ML estimates (not first-principles results):

We ran ML-r²SCAN on the (111) orthorhombic scandium titanium iridium oxide Sc4Ti3Ir6O22 surface (space group Pmmm, No. 47) and found that its r²SCAN adsorption energy of O is 0.45 eV.